# Surrogate-model predictions for known or invented materials (not simulated directly)

[ML-r²SCAN] BaCu2O3 (I41/amd): B_0 = 94 GPa
[ML-r²SCAN] largely disordered Pb3Ti/ZrO2 interface (remark: a learned potential made the glass; this method failed a lab check): effective work function = 3.85 eV
[ML-r2SCAN+rVV10 with HSE06 band edges] Zr3GeO8(101) [I-42m] with a Gd3NbO7(010) [Cmcm] overlayer (remark: 4f levels left out): VBM of Gd3NbO7 relative to Zr3GeO8 = 1.30 eV
[ML-DD-RSH-CAM] BaGaIO6 (P312), Li on I's site (remark: further charges may be stable): ε(0/−) − E_v = 3.45 eV
[an ML model of a dielectric-dependent hybrid + SOC] Sr0.5Ba0.5TiO3/PbHfO3 interface, (001) orientation, at the in-plane lattice constant of Ba0.5Pb0.5TiO3 (remark: this method failed a lab check): VBM of Ba0.5Sr0.5TiO3 relative to PbHfO3 = -0.48 eV
[ML-r²SCAN] W host with Mg solute at T = 450 K: GB segregation free energy = -0.82 eV
[ML-RPBE] GeTe2 (germanium ditelluride) (P-3m1, no. 164), (10-10)-oriented surface: RPBE adsorption energy of H = 0.32 eV
[ML-GGA-PBEsol] CaY4Fe7Ni (C2/m, no. 12): resistivity ρ at 300 K = 84 uOhm cm
[ML-r²SCAN] Hf2V3Ge4(2 0 -1) slab (P2_1/c, no. 14): γ_surf = 1.98 J/m^2
[ML-r2SCAN on a learned potential's paths] IrSbTe (P2_13, no. 198), tellurium vacancy diffusion, ion charge: -2, path: the easiest: migration energy barrier = 3.09 eV
[ML-HSE06 + SOC] In0.25Al0.1875Ga0.5625As/Zn0.3125Mg0.6875Te on ZnTe(001) (remark: this method failed a lab check): CBM of Zn0.3125Mg0.6875Te relative to In0.25Al0.1875Ga0.5625As = 1.37 eV
[ML-HSE06 + SOC] Al0.6875Ga0.3125As0.5P0.5/AlP0.4375As0.5625 interface, (001) orientation, at the in-plane lattice constant of GaAs (remark: this method failed a lab check): VBM of Al0.6875Ga0.3125As0.5P0.5 relative to AlAs0.5625P0.4375 = 0.17 eV
[ML-r²SCAN] Mg2Ni3Ge (R-3m): plasma frequency ω_p = 3.85 eV
[ML-HSE] Li3In15Se8S16 (F-43m, no. 216), sulfur on the indium site (remark: further charges may be stable): ε(+/0) − E_v = 0.99 eV
[ML-r2SCAN+rVV10] YIrAl4(0 0 1) slab (Cmcm, no. 63): workfunction = 4.05 eV
[ML-HSE06 + SOC] InAs/In0.75Ga0.25As0.5P0.5 interface, (001) orientation, at the in-plane lattice constant of InP (remark: this method failed a lab check): CBM of In0.75Ga0.25As0.5P0.5 relative to InAs = 0.30 eV